# Properties predicted by machine learning for known or invented materials (not calculations)

[ML-r2SCAN+rVV10] amorphous Sn19Ge7Te74 (remark: a learned potential made the glass): Young's modulus = 22.5 GPa